Estimates for ideal, clean interfaces

- WC(101̄1) [P6̄m2]/Cd(101̄1) [P6₃/mmc]: surrogate r²SCAN+rVV10 W_sep 2.42 J/m^2
- Fe₂B(001) [I4/mcm]/GeAsSe(001) [Pnna]: surrogate r²SCAN+rVV10 (remark: this method failed a lab check: work of separation) W_sep 1.43 J/m^2
- Ca(111) on V-terminated VB₂(0001) (aluminium diboride structure): surrogate r²SCAN+rVV10 (remark: this method has passed no lab check, and failed one on pairs that react) W_sep 2.13 J/m^2
- Fe(110) [Im3̄m]/Li(110) [Im3̄m]: surrogate r²SCAN+rVV10 W_sep 2.14 J/m^2
- NdHg(100) [Pm3̄m]/Th(100) [Fm3̄m]: surrogate r²SCAN+rVV10 W_sep 2.09 J/m^2
- P-4m2 InGaSb2(001) [zincblende (100)] on P6/mmm Li3N(11-20): surrogate r²SCAN+rVV10 W_sep 1.49 J/m^2
- VN(100) [Fm3̄m]/CaAg(001) [Cmcm]: surrogate r²SCAN+rVV10 W_sep 1.37 J/m^2
- Nb₅Si₃(100) [I4/mcm]/MoP(101̄0) [P6̄m2]: surrogate r²SCAN+rVV10 W_sep 3.64 J/m^2
- CdTe(110) [F4̄3m]/LaScO₃(001) [Pnma]: surrogate r²SCAN+rVV10 W_sep 0.68 J/m^2
- Ni(100) [Fm3̄m]/LaTe(100) [Fm3̄m]: surrogate r²SCAN+rVV10 W_sep 2.44 J/m^2
- Ir(111) [Fm3̄m]/Pt₂Ge₃(100) [Pnma]: surrogate r²SCAN+rVV10 W_sep 3.61 J/m^2
- P63/mcm Ta5N6(0001) on C2/m MgV2O6(10-1): surrogate r²SCAN+rVV10 (remark: this method failed a lab check: work of separation) W_sep 2.76 J/m^2
- BaNbO₃(110) [Pm3̄m]/BaAg₂(011) [Imma]: surrogate r²SCAN+rVV10 W_sep 1.15 J/m^2
- LuRh₂(100) [Fd3̄m]/SmRh(100) [Pm3̄m]: surrogate r²SCAN+rVV10 W_sep 4.12 J/m^2
- Im-3m Fe(110) on Fd-3m Fe3O4(110): surrogate r²SCAN+rVV10 W_sep 3.12 J/m^2
- Ti₉Se₂(010) [Pbam]/Ag(110) [Fm3̄m]: surrogate r²SCAN+rVV10 W_sep 1.82 J/m^2